Machine-learning estimates, not calculations

At the ML-predicted HSE level, Lu_Hf–Ag_Hf in m-HfO2 (remark: shallow levels aren't counted) shows a transition level below conduction band (-3/-4) of 3.35 eV. At the ML-predicted HSE level, O_i–Sr_Zr in monoclinic O2Zr (remark: shallow levels aren't counted) shows a transition level above valence band (-2/-4) of 2.86 eV. At the ML-predicted HSE level, Sn_C–H_C in 3C-CSi shows a binding energy (positive if they attract) (H_C(-1) + Sn_C(0) → H_C–Sn_C(-1)) of 1.88 eV.